crystal & symmetry & case & theory & surface energy σ [J/m^2] \\
\hline
Rh3Mg2Sb (11-23) surface & R-3m & - & ML-DFT-r2SCAN & 1.3 \\
GaZn2LiSe4 (110) surface & I-42m & - & ML-r2SCAN+rVV10 & 0.6 \\
Pb8AgTlCs6 (110) surface & P-1 & - & ML-DFT-r2SCAN & 0.2 \\
Cr2AsN & Pmmn & (111) surface & ML-DFT-r2SCAN & 1.4 \\
NbScTeO6 (30-32) surface & P321 & - & ML-DFT-r2SCAN & 0.7 \\
Bi2AuK2Rb3 (10-11) surface & R-3m & - & ML-r2SCAN+rVV10 & 0.3 \\
Ca3Ba2Si2As6 (110) surface & C2/c & - & ML-DFT-r2SCAN & 0.6 \\
GaPt3La4 (21-1) surface & Pm & - & ML-DFT-r2SCAN & 0.9 \\
Au4PdY5 (100) surface & P4/mmm & - & ML-DFT-r2SCAN & 1.3 \\
ErNbTeO6 & P-31c & (10-12) surface & ML-r2SCAN+U & 0.5 \\
TiAgO2F (010) surface & Ima2 & - & ML-DFT-r2SCAN & 0.7 \\
GaLaCaGeO6 (111) surface & Pm & - & ML-r2SCAN+rVV10 & 1.6 \\